A fitted model's guesses for possibly hypothetical materials.

[ML-r²SCAN] intermetallic La₈RuRh₂Pt (P2/m, #10): Drude plasma energy ħΩ_p = 2.4 eV
[ML-r²SCAN] intermetallic Fe₂NiAu (P4/mmm, #123): Drude plasma energy ħΩ_p = 6.6 eV
[ML-r²SCAN] La₂YRhAl₃Ge₂ (R3m, #160): Drude plasma energy ħΩ_p = 2.7 eV
[ML-r²SCAN] Sc₄Pt₂GeAu (R3̄m, #166): Drude plasma energy ħΩ_p = 4.4 eV
[ML-r²SCAN] intermetallic Y₂HfAl₆ (P6/mmm, #191): Drude plasma energy ħΩ_p = 4.5 eV
[ML-r²SCAN] hafnium aluminum germanide (Hf₄AlGe) (P4/mcc, #124): Drude plasma energy ħΩ_p = 3.5 eV
[ML-r²SCAN] Y₂Zn₉Ga₃Bi₃Rh (C2/c, #15): Drude plasma energy ħΩ_p = 3.1 eV
[ML-r²SCAN] intermetallic Ca₃RhAl₃Hf₂ (P6̄2m, #189): Drude plasma energy ħΩ_p = 3.1 eV